Neural-network predictions for real and hypothetical materials (not calculations)

At the ML-r2SCAN level, monoclinic Y2RuAu2 in C2/m shows a plasma frequency of 2.85 eV.